Estimates, from a fitted model

For each compound: ML-estimated elastic constant C44 [GPa]; ML-estimated coefficient of linear thermal expansion [10⁻⁶/K]; ML-estimated formation enthalpy [eV/atom]
HgCl0.97Br0.03 | 8.6, 63, -0.68
Fe5Al3 | 91, 12, -0.23
Cu2SiSe4 [R-3, #148] | 20.3, 13, -0.36
Yb0.3Sc0.7PO4 | 86, 5.4, -3.27
Er0.8Ce0.2 | 26.1, 11, -0.06
Ni2HoB2N | 74, 9, -0.78
Ni0.94Zn0.06O | 98, 11, -1.27
NiCdF4 [I4/mcm, #140] | 32.6, 15, -2.29
Rb2KCl3 | 5.3, 38, -2.25
LiCaF3 | 45.2, 25, -3.82
Ge0.549Sn0.061Pt0.46Fe0.93 | 62, 12, -0.25
CdEr3 | 35.1, 13, -0.23
CuLa2O6Pd | 55, 10, -2.29
Cu0.96Au0.04 | 74, 16, -0.01
Mo3Sb6.4Te0.6 | 68, 11, -0.13
F4RbSc | 19.6, 13, -3.88
BaAs | 20.1, 16, -1.21
CuCsF3 | 16.7, 22, -2.37
Nb2Sc2Ca3Si3O17 | 52, 6.4, -3.34
Cu4C | 45.9, 14, 0.29
Mg0.25Nb0.75PbO3 | 62, 7.6, -2.29
Zr2Dy2Se7 | 31.2, 12, -1.77
ZnSn | 15.0, 22, -0.02
TlHgCl3 | 8.5, 31, -0.93